Machine-learning estimates, not calculations

{"compound": "Pm-3m RuAl(110) on Immm Na2PtO2(011)", "method": "ML-predicted r²SCAN+rVV10", "remark": "this method failed a lab check: work of separation", "work of separation W_sep [J/m²]": 0.81}
{"compound": "I41/amd Sn(100) on Cmcm YGe(010)", "method": "ML-predicted r²SCAN+rVV10", "work of separation W_sep [J/m²]": 1.57}
{"compound": "Fm-3m Al(100) on Pnma ZrGe(010)", "method": "ML-predicted r²SCAN+rVV10", "work of separation W_sep [J/m²]": 2.24}
{"compound": "P63mc ZnS(0001)A covered by R-3m KNdTe2(0001)", "method": "ML-predicted r²SCAN+rVV10", "work of separation W_sep [J/m²]": 0.37}
{"compound": "Fe(110) on Ga2O3(0001) (corundum type)", "method": "ML-predicted r²SCAN+rVV10", "remark": "this method failed a lab check: a work of adhesion's change between two substrates", "work of separation W_sep [J/m²]": 1.88}
{"compound": "I4/mmm La2BiO2(103) covered by Cmcm ScGe(010)", "method": "ML-predicted r²SCAN+rVV10", "work of separation W_sep [J/m²]": 1.33}
{"compound": "R-3m CuAlO2(01-12) on Fd-3m CoCr2O4(110)", "method": "ML-predicted r²SCAN+rVV10", "work of separation W_sep [J/m²]": 1.34}
{"compound": "Pmna PdP2O6(010) covered by R-3m PtCoO2(01-12)", "method": "ML-predicted r²SCAN+rVV10", "remark": "this method failed a lab check: work of separation", "work of separation W_sep [J/m²]": 0.76}
{"compound": "I4/mmm Sr2ZnN2(001) covered by I4/mmm BaO2(001)", "method": "ML-predicted r²SCAN+rVV10", "work of separation W_sep [J/m²]": 1.13}
{"compound": "Fm-3m Li2Te(110) covered by P6422 TaSi2(10-10)", "method": "ML-predicted r²SCAN+rVV10", "remark": "this method failed a lab check: work of separation", "work of separation W_sep [J/m²]": 1.17}
{"compound": "P21/m Ir4Si5(10-1) covered by Im-3m Li(110)", "method": "ML-predicted r²SCAN+rVV10", "work of separation W_sep [J/m²]": 2.46}
{"compound": "I41/amd YVO4(100) covered by P63/mmc Tm(10-11)", "method": "ML-predicted r²SCAN+rVV10", "remark": "this method failed a lab check: work of separation", "work of separation W_sep [J/m²]": 2.68}